Machine-learning estimates, not calculations

| Crystal | Space group | Case | Theory | Remark | Result |
|---|---|---|---|---|---|
| monoclinic zirconia | P21/c, No. 14 | C diffusing interstitially, q=+2 | estimated DFT (r2SCAN) | - | migration barrier 1.27 eV |
| monoclinic hafnium oxide | - | Hf on the O site adjacent to a Sn substitutional on Hf | surrogate hybrid DFT (HSE06) | shallow levels aren't counted | E(1-/2-) - E_VBM 4.56 eV |